Estimated by a model fitted to DFT

* c-BN, Ge_B-Crᵢ pair: ML-HSE06 (remark: shallow levels aren't counted) (0/−) defect level above the top of the valence band 5.4 eV
* CaF₂ (Fm-3m), Pd hopping between interstitial positions, fluorite-type, doubly positive: surrogate HSE06 migration barrier 2.09 eV
* diamond cubic Si (Fd-3m), vanadium (V, which isn't a vacancy) on Si's site next to interstitial N: ML-estimated HSE06 binding energy (EF at the VBM, positive means attraction) 0.49 eV
* beta-Ga₂O₃ (C2/m), Mo_Ga-Si_Ga pair: surrogate HSE06 (remark: shallow levels aren't counted) (4+/3+) defect level above the top of the valence band 1.1 eV
* ZnO (P6₃mc), As–vacancy pair moving on the O sublattice, wurtzite, singly positive: ML-predicted r²SCAN migration barrier 1.9 eV
* m-ZrO₂, Crᵢ-Oᵢ pair: ML-estimated HSE06 binding energy (Crᵢ⁰ + Oᵢ²⁻ ⇌ (Crᵢ–Oᵢ)²⁻, positive means attraction) 0.3 eV
* alpha-quartz GeO₂, Ag_Ge-Sc_Ge pair: ML-predicted HSE06 binding energy (neutral defects, positive means attraction) 1.54 eV
* 4H-SiC, B_C-Te_C pair: estimated HSE06 (remark: shallow levels aren't counted) (2+/+) defect level above the top of the valence band 0.04 eV
* ordered Hf₀.₅Zr₀.₅O₂ (Pc), W_Zr-V_Zr pair, an ordered alloy: ML-predicted HSE06 (remark: shallow levels aren't counted) (+/2−) defect level above the top of the valence band 1.53 eV
* hexagonal GaN, Hf_Ga-Se_N pair: ML-predicted HSE06 binding energy (Hf_Ga⁺ + Se_N⁺ ⇌ (Hf_Ga–Se_N)²⁺, positive means attraction) -0.72 eV
* monoclinic HfO₂ (P2₁/c), B_Hf-Cuᵢ pair: ML-HSE06 (remark: shallow levels aren't counted) (0/−) defect level above the top of the valence band 4.61 eV
* beta-Si₃N₄, Mg_Si-Se_N pair: estimated HSE06 (remark: shallow levels aren't counted) (0/−) defect level below the bottom of the conduction band 4.69 eV
* wurtzite AlN (P63mc), Mn on Al's site next to Na on Al's site: ML-predicted HSE06 binding energy (Mn_Al⁺ + Na_Al⁻ ⇌ (Mn_Al–Na_Al)⁰, positive means attraction) 1.51 eV
* MgO (Fm-3m), Br_O-Lu_Mg pair: ML-HSE06 binding energy (Br_O⁻ + Lu_Mg⁺ ⇌ (Br_O–Lu_Mg)⁰, positive means attraction) 0.88 eV
* Ge (Fd-3m), I migration by the vacancy mechanism, diamond-cubic, on Ge's site, paired with a vacancy of Ge, charge -1: ML-predicted r²SCAN migration barrier 1.36 eV
* wurtzite BeO (P6₃mc), Mg_Be-S_O pair: ML-estimated HSE06 binding energy (Mg_Be⁰ + S_O⁺ ⇌ (Mg_Be–S_O)⁺, positive means attraction) 0.46 eV